Estimates from a network trained on simulations for materials that may not exist (not simulated directly).

crystal & theory & remark & wetting angle θ [deg] \\
\hline
Nb(110)/B-terminated TiB$_{2}$(0001) interface & ML-r2SCAN+rVV10 & this method failed a lab check & 0 \\
RuAl(110)/TiSi-terminated Ti$_{5}$Si$_{3}$(0001) interface & ML-r2SCAN+rVV10 & this method failed a lab check & 59 \\